Read every value below as a machine-learned estimate of what the stated method would give, not as a calculation or measurement. Some random noise has been added.

We report the estimated HSE06 binding energy (energy released when two neutral defects form a neutral pair) for an empty O lattice site with Sr on the Y sublattice as its nearest neighbour in bixbyite Y2O3 as about 4.9 eV.
Applied to GaAs with Bi substituting for As sitting right next to interstitial Cu, estimated HSE06 gives the defect binding energy (pair and separate parts all uncharged, positive means bound) as about -0.2 eV.
Note that the estimated r2SCAN+rVV10 relaxed work of adhesion for a layer of Rh(111) on a substrate of baddeleyite-type ZrO2(-111) with 0.60 ML of Cl sandwiched between them (remark: this method failed a lab check: a work of adhesion's change between two substrates) is 0.4 J/m2.
With the estimated r2SCAN functional, the interfacial dopant segregation energy for an extra Ru atom between lattice sites at the plane of contact between Nb and Ge(111) (remark: an idealized interface) works out to -3.2 eV.
Estimated HSE06 neutral binding energy (referenced to the two isolated neutral defects, positive if pairing is favoured) for a substitutional Na atom with the Au_Si substitutional defect as its nearest neighbour in silicon: 1.7 eV.
Using estimated r2SCAN, we find that the work of separation after relaxation for Ni(111)/rutile-type RuO2(110) with S at an areal density of 3.8 nm^-2 between film and substrate (remark: not checked against measurements) is 1.1 J/m².
